At the ML-r²SCAN+rVV10 level, Y and Nb on each other's sites in Y2NbSe6 [C2/m] (charge: 0) shows an energy required to interchange two atoms on nearby lattice sites of 0.55 eV. At the ML-DFT-r2SCAN level, a (010) slab of Pt₅Sr₂ [Ibam] shows a γ_surf of 1.14 J/m². According to ML-r²SCAN+rVV10, a-SiO₂-La₂O₃-MgO (molar ratio 63.7:27.4:8.9) (remark: a learned potential made the glass) has a material density of 4.44 g/cm3. According to ML-r²SCAN with HSE06's shift, a-Se₆₈Ge₂₈Sb₄ (remark: a learned potential made the glass; this method failed a lab check) has a predicted Tauc bandgap Eg of 1.64 eV. According to ML-DFT-r2SCAN, a (102) slab of AgAu₆Pt [P4/mmm] has an electron work function of 5.05 eV. According to ML-r²SCAN+rVV10, K2YInCl6 [R3] has a CBM effective mass of 1.97 m_e. According to ML-HSE06 + spin-orbit coupling, the InAs/In₀.₆₂₅Ga₀.₃₇₅As₀.₈₁₂₅Sb₀.₁₈₇₅ heterojunction on a (001) GaSb substrate (remark: this method failed a lab check) has a conduction band offset ΔEc (positive if lower in InAs) of 0.08 eV. At the ML-HSE06 + spin-orbit coupling level, the CdₓMg₁₋ₓS (x = 0.1875)/In₀.₃₁₂₅Al₀.₁₈₇₅Ga₀.₅P heterojunction on a (110) GaAs substrate (remark: this method failed a lab check) shows a conduction band offset ΔEc (positive if lower in Cd₀.₁₈₇₅Mg₀.₈₁₂₅S) of 0.05 eV. According to ML-DFT-HSE06, GeN₄Nb₄O₁₂Zr₃ [Cm] has a predicted bandgap energy of 3.22 eV. At the ML-DFT-r2SCAN level, Nb₃O₂₄P₆Te [Pmm2] shows a shear modulus of 30.8 GPa. At the ML-DFT-r2SCAN level, Ta3V on amorphous ZrO2 with 4.5 O/nm² between them (remark: a learned potential made the glass) shows an unrelaxed work of adhesion of 3.42 J/m². According to ML-r²SCAN with HSE06 band edges, tantalum-site tungsten in aluminum tantalate [I4₁md] (remark: further charges may be stable) has an ε(+/0) − Ev of 2.76 eV.